Surrogate-model predictions

Task: estimate the ML-r2SCAN+rVV10 result for Si-terminated Mo₅Si₃ (110) with a Sb (0001) overlayer (remark: this method has passed no lab check, and failed one on pairs that react).
Answer: interface separation energy 1 J/m2

Q: What does ML-r2SCAN+rVV10 give for cubic ZrMo₂ (100) on a rock-salt CdO (100) substrate (remark: this method failed a lab check: work of separation)?
A: The work of separation per unit area is 3.1 J/m2.

Q: What does ML-r2SCAN+rVV10 give for Fm-3m Cu(110) on Pnma Ni2Si(100)?
A: The work of separation per unit area is 4 J/m2.

Q: What does ML-r2SCAN+rVV10 give for Cmcm YGe3(001) on Fm-3m YN(100) (remark: this method failed a lab check: work of separation)?
A: The work of separation per unit area is 1.2 J/m2.

Task: estimate the ML-r2SCAN+rVV10 result for I41md NbP(001) on Aea2 Si2CN4(100) (remark: this method failed a lab check: work of separation).
Answer: work of separation per unit area 2.8 J/m2

Q: What does ML-r2SCAN+rVV10 give for Pm-3m SrMg(100) on R-3m Bi2Se3(0001) (remark: this method failed a lab check: work of separation)?
A: The work of separation per unit area is 2.3 J/m2.

Task: estimate the ML-r2SCAN+rVV10 result for antifluorite K₂S (110) on a tetragonal TmOI (001) substrate.
Answer: work of separation per unit area 0.2 J/m2

Q: What does ML-r2SCAN+rVV10 give for orthorhombic BaMgF₄ (010) on a cubic SrS (100) substrate?
A: The work of separation per unit area is 0.8 J/m2.